These calculated values have been blurred a little, so none is exact

Crystal & Symmetry & Case & Functional & Remark & Transition level below conduction band (+3/+2) [eV] \\
\hline
alpha-aluminum(III) oxide & R3̄c & complex formed by yttrium replacing aluminum and carbon replacing aluminum & approximate HSE06 & the host may rearrange around C_Al–Y_Al(+3) & 7.61 \\